ML estimates for materials that may not exist (not calculations).

ML-r²SCAN+rVV10 run on amorphous Nb64Ga16Ni11Ta9 oxide (remark: a learned potential made the glass) finished: density = 4.76 g/cm³
ML-r²SCAN+rVV10 run on amorphous Al80Si15Sr5 oxide (remark: a learned potential made the glass) finished: density = 3.10 g/cm³
ML-r²SCAN+rVV10 run on amorphous (SiO₂)₀.₆₆₇(B₂O₃)₀.₁₈₇(Na₂O)₀.₁₄₇ (remark: a learned potential made the glass) finished: density = 2.19 g/cm³
ML-r²SCAN+rVV10 run on amorphous (Al₂O₃)₀.₃₈₃(Nb₂O₅)₀.₂₈₃(HfO₂)₀.₃₃₃ (remark: a learned potential made the glass) finished: density = 5.14 g/cm³
ML-r²SCAN+rVV10 run on amorphous (CaO)₀.₅₈(GeO₂)₀.₂₇(SiO₂)₀.₁₅ (remark: a learned potential made the glass) finished: density = 3.43 g/cm³
ML-r²SCAN+rVV10 run on amorphous (HfO₂)₀.₆₀₂(ZrO₂)₀.₃₀₆(SiO₂)₀.₀₇₁(La₂O₃)₀.₀₂ (remark: a learned potential made the glass) finished: density = 7.67 g/cm³
ML-r²SCAN+rVV10 run on amorphous Sb43Al20Te37 (remark: a learned potential made the glass) finished: density = 5.44 g/cm³
ML-r²SCAN+rVV10 run on amorphous (SiO₂)₀.₅₁₂(La₂O₃)₀.₁₆₃(WO₃)₀.₃₂₆ (remark: a learned potential made the glass) finished: density = 4.73 g/cm³
ML-r²SCAN+rVV10 run on amorphous Ge24In8S25Te43 (remark: a learned potential made the glass) finished: density = 4.79 g/cm³
ML-r²SCAN+rVV10 run on amorphous (Na₂O)₀.₃₂₈(WO₃)₀.₄₇₃(Al₂O₃)₀.₀₉₉(La₂O₃)₀.₀₉₉ (remark: a learned potential made the glass) finished: density = 4.86 g/cm³
ML-r²SCAN+rVV10 run on amorphous Ge₄₇Te₃₂Se₂₁ (remark: a learned potential made the glass) finished: density = 5.23 g/cm³
ML-r²SCAN+rVV10 run on amorphous In₁₁Te₂₃S₆₆ (remark: a learned potential made the glass) finished: density = 3.77 g/cm³
ML-r²SCAN+rVV10 run on amorphous In12Ge12Te48S28 (remark: a learned potential made the glass) finished: density = 4.92 g/cm³
ML-r²SCAN+rVV10 run on amorphous Ge₃₉As₂₀Se₄₁ (remark: a learned potential made the glass) finished: density = 4.71 g/cm³
ML-r²SCAN+rVV10 run on amorphous Sb88Ca6Si6 oxide (remark: a learned potential made the glass) finished: density = 5.40 g/cm³
ML-r²SCAN+rVV10 run on amorphous (Ta₂O₅)₀.₄₄₄(P₂O₅)₀.₁₄₃(BaO)₀.₂₇(TiO₂)₀.₁₄₃ (remark: a learned potential made the glass) finished: density = 6.07 g/cm³
ML-r²SCAN+rVV10 run on amorphous Hf₅₈Zr₈S₃₄ (remark: a learned potential made the glass) finished: density = 10.96 g/cm³
ML-r²SCAN+rVV10 run on amorphous Ge₂₄As₁₃Se₆₃ (remark: a learned potential made the glass) finished: density = 4.21 g/cm³
ML-r2SCAN run on Ti₅₅Ta₄₁Si₄ glass (remark: a learned potential made the glass) finished: density = 9.60 g/cm³
ML-r²SCAN+rVV10 run on amorphous (SiO₂)₀.₈₀₂(Ga₂O₃)₀.₁₉₈ (remark: a learned potential made the glass) finished: density = 2.87 g/cm³
ML-r²SCAN+rVV10 run on amorphous (ZrO₂)₀.₅₉(TiO₂)₀.₄₁ (remark: a learned potential made the glass) finished: density = 4.91 g/cm³
ML-r²SCAN+rVV10 run on amorphous Al₀.₅₈Y₀.₃Hf₀.₁₂O₁.₀₂₂N₀.₃₅₉ (remark: a learned potential made the glass) finished: density = 4.75 g/cm³
ML-r²SCAN+rVV10 run on amorphous Ge₁₄Te₆₉Se₁₇ (remark: a learned potential made the glass) finished: density = 5.30 g/cm³
ML-r²SCAN+rVV10 run on amorphous Zn55Si29W16 oxide (remark: a learned potential made the glass) finished: density = 4.81 g/cm³